ML estimates for real and hypothetical materials

Calculations on KTlHg2F8 [P2/m] with ML-r2SCAN yield a CBM effective mass of 0.56 mₑ.